ML-HSE06 gives a NaF4(0 0 1) slab (space group I4/mmm) (from the bulk band edges) a conduction band minimum below the vacuum level of 6.2 eV.
ML-r2SCAN gives Al3SrGe2 (space group P-6m2) a LSPR quality factor −ε′/ε″ (λ = 633 nm) of 0.1.
ML-r2SCAN+U predicts that LaVO3 (space group P-1) has a m*_DOS (electrons) of 8 m0.
ML-r2SCAN+rVV10 shifted to the HSE06 gap gives C6H12N2O7P2 (space group P-1) a refractive index at a wavelength of 589 nm of 1.7.
ML-r2SCAN+U gives NiTmO3 (space group Pnma) a Debye sound velocity vD of 3.6 km/s.
ML-r2SCAN+U+rVV10 gives BiGa2Cr6Ba3O24 (space group C2/m) a magnetic moment of 0.07 μ_B/atom.
ML-r2SCAN predicts that USiAl4 (space group Cmcm) has a ρ0λ along the best axis of 18 ×10⁻¹⁶ Ω m².
ML-r2SCAN predicts that PtCu2Ag (space group P6_122) has an E_coh (SOC) of 4.0 eV atom⁻¹.